Formula	Symmetry	Theory	A^U
ordered Ti2Sn0.5Si0.5C	P-6m2, no. 187	ML-DFT-r2SCAN	0.028
ordered SrIr2Ga0.5In1.5	R3, no. 146	ML-DFT-r2SCAN	0.3
YbZr5SnB2Ru7	P-4m2, no. 115	ML-DFT-r2SCAN	0.23
Na8CeSi6O18	R-3m, no. 166	ML-DFT-r2SCAN	0.23
Ga23O25	P-1, no. 2	ML-r²SCAN+U	1.3
Cs2Pd3PbS6	Fmmm, no. 69	ML-r²SCAN+rVV10	1.9
ordered Al0.5Ga0.5VSiSn	C2/m, no. 12	ML-DFT-r2SCAN	0.3
Cu3TeSe2	Cc	ML-r²SCAN+rVV10	2.1
SrP2	P21/c, no. 14	ML-r²SCAN+rVV10	0.6
CaPd5P	P4/mmm, no. 123	ML-DFT-r2SCAN	0.5
HfFeSi3	I4mm, no. 107	ML-DFT-r2SCAN	0.17
Ruddlesden-Popper Ca3Ti2O7	-	ML-DFT-r2SCAN	0.11
TaSi2Sn6	P-62m, no. 189	ML-DFT-r2SCAN	2.0
TbMnC	Pnma, no. 62	ML-DFT-r2SCAN	0.6
Zn3Ga6Ge4B2Sb9Br3	Cm	ML-DFT-r2SCAN	0.5
V5HgRu2	I4/mmm, no. 139	ML-DFT-r2SCAN	0.3